Surrogate-model predictions

According to estimated DFT-HSE06, the (Cu$_{\mathrm{i}}$–N$_{\mathrm{i}}$) defect complex in Si-I (remark: shallow levels aren't counted) has a (+/2+) CTL above the VBM of 0.01 eV.

According to surrogate DFT-HSE06, the (Ge$_{\mathrm{W}}$–La$_{\mathrm{W}}$) defect complex in 2H-WSe$_{2}$ (P6$_{3}$/mmc) has a pairing energy (positive means attraction) for (Ge$_{\mathrm{W}}$-La$_{\mathrm{W}}$)$^{-}$ formed from Ge$_{\mathrm{W}}^{0}$ + La$_{\mathrm{W}}^{-}$ of 0.6 eV.

According to estimated DFT-HSE06, the (Si$_{\mathrm{Hf}}$–Be$_{\mathrm{i}}$) defect complex in ferroelectric orthorhombic HfO$_{2}$ (remark: shallow levels aren't counted) has a (2−/0) CTL above the VBM of 5.17 eV.

At the estimated DFT-HSE06 level, the (Y$_{\mathrm{Zr}}$–Na$_{\mathrm{i}}$) defect complex in ordered Hf$_{0.5}$Zr$_{0.5}$O$_{2}$ (Pc) (chemically ordered alloy) shows a pairing energy (positive means attraction) for (Y$_{\mathrm{Zr}}$-Na$_{\mathrm{i}}$)$^{+}$ formed from Y$_{\mathrm{Zr}}^{0}$ + Na$_{\mathrm{i}}^{+}$ of 0.11 eV.